Calculated results with some random noise added

Formula, Space group, System, Functional, Remark, Result
zinc-blende GaP, F-43m, Cd_Ga-V_Ga complex, approximate HSE06, Cd_Ga–v_Ga can rearrange into a lower defect; v_Ga can rearrange into a lower defect, complex binding energy with E_F at mid-gap -0.07 eV
Al2O3, C2/m, "interstitial Ga atom in charge state +3, θ-phase", approximate r2SCAN, -, activation energy for migration (along [0 1 0]) 0.94 eV
3C-SiC, -, Al on Si's site next to a vacancy of C, approximate HSE06, -, binding energy of the pair in charge state +1 1.24 eV
wurtzite AlN, P63mc, Be on Al's site next to Li on Al's site, approximate HSE06, -, binding energy at E_F = the conduction band's bottom -0.95 eV
baddeleyite-type HfO2, -, complex of substitutional Lu on the Hf sublattice and Si replacing a Hf atom, approximate HSE06, -, energy gain upon Lu_Hf(-1) + Si_Hf(0) → Lu_Hf–Si_Hf(-1) 0.52 eV
diamond cubic Si, Fd-3m, nearest-neighbour configuration of one S atom in place of a host Si atom and one Pt atom in place of a host Si atom, approximate HSE06, -, "0/-2 level, VBM-referenced 0.6 eV"
zinc-blende AlAs, -, O on As's site next to a vacancy of Al, approximate HSE06, -, "-1/-2 level, VBM-referenced 1.3 eV"
monoclinic ZrO2, P21/c, complex of substitutional scandium on the zirconium sublattice and a missing oxygen atom, approximate HSE06, -, thermodynamic +1/0 level above the valence band 4.28 eV
bulk 2H-WS2, -, C on S's site next to a vacancy of W, approximate HSE06, -, ε(0/-1) − E_V 0.37 eV
HfZrO4, Pc, "one Y atom in place of a host Zr atom directly beside one Mg atom in place of a host Hf atom, an ordered alloy", approximate HSE06, -, energy gain upon Mg_Hf(-2) + Y_Zr(-1) → Mg_Hf–Y_Zr(-3) -0.72 eV
β-Ga2O3, -, Al_Ga-Be_Ga complex, approximate HSE06, -, neutral-state association energy 0.26 eV
zinc-blende CdTe, -, P on Te's site next to a vacancy of Cd, approximate HSE06, the host may rearrange around P_Te–v_Cd(-1); P_Te–v_Cd can rearrange into a lower defect, binding energy for P_Te(-1) + v_Cd(0) → P_Te–v_Cd(-1) 0.05 eV